Al3SbP2 (I-4m2), T/K = 300; ML-r²SCAN+rVV10; lattice thermal conductivity κL for 100 nm grains 11.7 W/m-K